| crystal | method | remark | formation energy [eV/atom] |
|---|---|---|---|
| amorphous Ge54Sb46 (at.%) | ML-r2SCAN+rVV10 | a learned potential made the glass | 0.2 |
| amorphous Ta2O5–Ga2O3–BaO (60 mol% Ta2O5, 13.9 mol% Ga2O3, 26.1 mol% BaO) | ML-r2SCAN+rVV10 | a learned potential made the glass | -3.0 |